Pt5Be4Cd (P4/mmm)
functional: ML-r2SCAN
shear modulus G: 90 GPa

CdSbInSe (#31)
functional: ML-r2SCAN
shear modulus G: 18.6 GPa

UPb (P21/m)
functional: ML-r2SCAN
shear modulus G: 25.9 GPa

NiCO₃ (#62)
functional: ML-r2SCAN
shear modulus G: 65 GPa

NaMgN (R-3)
functional: ML-r2SCAN
shear modulus G: 42.0 GPa

ZnRu₂Nb (#225)
functional: ML-r2SCAN
shear modulus G: 90 GPa

Zr4IrCo3 (Pm)
functional: ML-r2SCAN
shear modulus G: 42.9 GPa

Tb₃GeSe₂ (#71)
functional: ML-r2SCAN
shear modulus G: 52 GPa